Estimated by a model fitted to DFT

* monoclinic HfO2 [P21/c], Ba on Hf's site next to interstitial N: ML-HSE06 complex binding energy for Ba_Hf^-2 + N_i^-1 -> (Ba_Hf–N_i)^-3 (positive means attraction) 0.1 eV
* theta-Al2O3 [C2/m], (Ba_Al + Si_Al) complex: estimated HSE06 complex binding energy for neutral pair from neutral constituents (positive means attraction) 5.47 eV
* wurtzite GaN [P63mc], Al on Ga's site next to Se on N's site: ML-predicted HSE06 complex binding energy for Al_Ga^0 + Se_N^+1 -> (Al_Ga–Se_N)^+1 (positive means attraction) -0.09 eV